Surrogate-model predictions

Task: estimate the ML-r2SCAN+rVV10 result for a Nb5Se4(100)/NbC(100) junction.
Answer: work of separation (WoS) 0.62 J/m²

Q: What does ML-r2SCAN+rVV10 give for an Os(10-10)/Cu2ZnSiTe4(001) junction (remark: this method failed a lab check: work of separation)?
A: The work of separation (WoS) is 2.01 J/m².

Q: What does ML-r2SCAN+rVV10 give for I4/mmm TiGa3(101) on Imm2 SrSi6N8(010) (remark: this method failed a lab check: work of separation)?
A: The work of separation (WoS) is 2.08 J/m².

Task: estimate the ML-r2SCAN+rVV10 result for a PtS(100)/ZnGeP2(101) junction.
Answer: work of separation (WoS) 1.47 J/m²